Approximate values from a learned model for possibly hypothetical materials (not calculations):

Nb$_4$AuAl [Imm2, no. 44] / ML-r2SCAN / estimated band gap E$_g$: 0.00 eV
HfNi$_2$B$_2$ [I4/mmm, no. 139] / ML-r2SCAN / estimated band gap E$_g$: 0.00 eV
BaPdIn$_6$ [P4/mmm, no. 123] / ML-r2SCAN / estimated band gap E$_g$: 0.00 eV
Sr$_3$YGaNiSb$_2$O$_{10}$ [Ima2, no. 46] / ML-r2SCAN+U / estimated band gap E$_g$: 1.86 eV